Surrogate-model predictions

At the ML-predicted r²SCAN+rVV10 level, R-3m Sb(01-15) on I41/amd ThSiO4(100) (remark: this method failed a lab check: work of separation) shows a work of separation of 0.38 J/m².
At the ML-predicted r²SCAN+rVV10 level, a hexagonal molybdenum mononitride (10-10)/cubic SrHg(100) junction shows a work of separation of 2.19 J/m².
At the ML-predicted r²SCAN+rVV10 level, a trigonal calcium magnesium nitride (0001)/orthorhombic yttrium chromite (110) junction shows a work of separation of 1.28 J/m².
According to ML-predicted r²SCAN+rVV10, the zinc(0001)–yttrium monosilicide (010) interface (remark: this method has passed no lab check, and failed one on pairs that react) has a work of separation of 1.86 J/m².
According to ML-predicted r²SCAN+rVV10, P4/mmm MnGa(001) on Fm-3m KH(110) (remark: this method failed a lab check: work of separation) has a work of separation of 0.96 J/m².
According to ML-predicted r²SCAN+rVV10, a hexagonal sodium antimonide (10-10)/titanium dioxide (101) (P4_2/mnm) junction has a work of separation of 0.82 J/m².
According to ML-predicted r²SCAN+rVV10, Fm-3m Rh(111) on Pm-3m KZnF3(100) (remark: this method failed a lab check: work of separation) has a work of separation of 1.05 J/m².
According to ML-predicted r²SCAN+rVV10, an orthorhombic tantalum monoboride (010)/cubic thorium monotelluride (111) junction has a work of separation of 2.91 J/m².
At the ML-predicted r²SCAN+rVV10 level, a rhombohedral PdCoO2(0001)/rhombohedral indium fluoride (11-20) junction (remark: this method failed a lab check: work of separation) shows a work of separation of 1.74 J/m².
At the ML-predicted r²SCAN+rVV10 level, a tetragonal niobium phosphide (001)/cubic copper(111) junction shows a work of separation of 3.88 J/m².
According to ML-predicted r²SCAN+rVV10, a cubic tantalum carbide (100)/orthorhombic FeAl6(111) junction has a work of separation of 1.88 J/m².
According to ML-predicted r²SCAN+rVV10, an orthorhombic lanthanum rhodate (001)/cubic gallium nitride (110) junction has a work of separation of 2.2 J/m².
At the ML-predicted r²SCAN+rVV10 level, R3m NiS(11-20) on Im-3m Na(110) shows a work of separation of 1.89 J/m².
At the ML-predicted r²SCAN+rVV10 level, a tetragonal tantalum dioxide (101)/hexagonal gallium nitride (11-20) junction (remark: this method failed a lab check: work of separation) shows a work of separation of 2.53 J/m².
According to ML-predicted r²SCAN+rVV10, a tetragonal molybdenum dioxide (100)/rhombohedral diyttrium carbide (0001) junction has a work of separation of 3.25 J/m².
According to ML-predicted r²SCAN+rVV10, an orthorhombic titanium digermanide (111)/cubic potassium iodide (100) junction (remark: this method failed a lab check: work of separation) has a work of separation of 0.28 J/m².
According to ML-predicted r²SCAN+rVV10, R-3m Sr2NBr(10-11) on R-3m KLaO2(10-14) has a work of separation of 0.4 J/m².
At the ML-predicted r²SCAN+rVV10 level, Fd-3m LaRh2(100) on I-4 ZnGa2Se4(100) (remark: this method failed a lab check: work of separation) shows a work of separation of 2 J/m².
According to ML-predicted r²SCAN+rVV10, Fm-3m NbN(100) on P4/mcc NbTe4(100) has a work of separation of 0.96 J/m².
At the ML-predicted r²SCAN+rVV10 level, an orthorhombic cobalt digermanide (110)/orthorhombic niobium monoboride (010) junction shows a work of separation of 4.45 J/m².
According to ML-predicted r²SCAN+rVV10, a hexagonal Ta4AlC3(0001)/orthorhombic copper germanium telluride (101) junction has a work of separation of 2.67 J/m².
According to ML-predicted r²SCAN+rVV10, the calcium(001)–divanadium carbide (110) interface (remark: this method has passed no lab check, and failed one on pairs that react) has a work of separation of 2.25 J/m².
At the ML-predicted r²SCAN+rVV10 level, a tetragonal diplatinum silicide (112)/cubic boron arsenide (110) junction (remark: this method failed a lab check: work of separation) shows a work of separation of 1.97 J/m².
According to ML-predicted r²SCAN+rVV10, Sr(111) on BeAl2O4(100) (olivine structure) (remark: this method failed a lab check: a work of adhesion's change between two substrates) has a work of separation of 1.85 J/m².
At the ML-predicted r²SCAN+rVV10 level, a hexagonal niobium nitride (10-12)/orthorhombic ditungsten carbide (101) junction shows a work of separation of 5.01 J/m².
At the ML-predicted r²SCAN+rVV10 level, a cubic PrPt2(110)/rhombohedral calcium stannate (10-14) junction (remark: this method failed a lab check: work of separation) shows a work of separation of 2.19 J/m².
According to ML-predicted r²SCAN+rVV10, a tetragonal MnPd(110)/cubic copper tantalum sulfide (110) junction (remark: this method failed a lab check: work of separation) has a work of separation of 1.29 J/m².
According to ML-predicted r²SCAN+rVV10, a hexagonal YGa2(10-11)/monoclinic arsenic trisulfide (010) junction (remark: this method failed a lab check: work of separation) has a work of separation of 1.06 J/m².
According to ML-predicted r²SCAN+rVV10, Cmcm ZrSi2(001) on R-3m Ba2NF(01-12) (remark: this method failed a lab check: work of separation) has a work of separation of 0.53 J/m².
According to ML-predicted r²SCAN+rVV10, a hexagonal YCu5(10-10)/rhombohedral Ba3Nb2O8(0001) junction (remark: this method failed a lab check: work of separation) has a work of separation of 0.95 J/m².
At the ML-predicted r²SCAN+rVV10 level, W(110) on Ta2Si(112) (CuAl2 structure) (remark: this method has passed no lab check, and failed one on pairs that react) shows a work of separation of 4.84 J/m².
At the ML-predicted r²SCAN+rVV10 level, a tetragonal Ba2Nb5O9(001)/orthorhombic LaAsTe(101) junction (remark: this method failed a lab check: work of separation) shows a work of separation of 0.97 J/m².